{"formula": "Sb(0001)/C40-type TaSi2(10−11) stack", "xc": "ML-r2SCAN+rVV10", "remark": "this method failed a lab check", "work of interfacial separation per unit area [J m⁻²]": 1.12}
{"formula": "Cl2 Os1 S3", "sg": "P21/c", "case": "at 300 K", "xc": "ML-r2SCAN+rVV10", "phonon thermal conductivity of the isotopically pure crystal [W/(m K)]": 2.15}
{"formula": "Nb2CP MAX phase", "case": "C–P exchange defect, charge: 0", "xc": "ML-r2SCAN", "ΔE for site exchange of a nearby atom pair [eV]": 3.35}
{"formula": "H12 N8 O4 Ru1", "sg": "P21", "xc": "ML-HSE06", "predicted E_g [eV]": 3.95}
{"formula": "Fe4 Ge2 Yb1", "sg": "P42/mnm", "xc": "ML-r2SCAN", "Drude plasma frequency [eV]": 3.28}
{"formula": "interface between IrZn and a-SiO2", "xc": "ML-r2SCAN", "remark": "a learned potential made the glass; this method failed a lab check", "eWF [eV]": 3.99}
{"formula": "Br4 H4 Li1 N1 Zn1", "sg": "Pna21", "xc": "ML-r2SCAN", "α_V/3 at 300 K [ppm/°C]": 27.0}
{"formula": "MnCdAlS3", "sg": "Cm", "xc": "ML-r2SCAN", "remark": "without LO-TO splitting", "top zone-centre optical mode [1/cm]": 440}
{"formula": "amorphous Sc oxide", "xc": "ML-r2SCAN with HSE06's shift", "remark": "a learned potential made the glass; this method failed a lab check", "predicted Tauc bandgap E_g [eV]": 5.35}
{"formula": "CuGa3O6", "sg": "Pmna", "xc": "ML-r2SCAN", "bulk modulus [GPa]": 185}
{"formula": "In1 N4 Nb12 P9", "sg": "R-3", "xc": "ML-r2SCAN", "Drude plasma frequency [eV]": 2.45}
{"formula": "Mo1 Si1 V1", "sg": "P-62m", "case": "(10-10) face", "xc": "ML-RPBE", "ΔE_CO* (RPBE) [eV]": -2.07}